{"compound": "Mg2La/c-BN(001) Schottky contact", "method": "ML-r2SCAN with HSE06 band edges", "remark": "this method failed a lab check", "electron injection barrier [eV]": 3.3}
{"compound": "AlGa2La5", "space_group": "I4/mcm, no. 140", "method": "ML-r²SCAN", "bulk elastic modulus [GPa]": 42}